Surrogate-model predictions

{"formula": "Fd-3m Lu2Ti2O7(100) on Fd-3m ZnAl2S4(100)", "xc": "ML-r2SCAN+rVV10", "ideal work of separation [J m-2]": 1.51}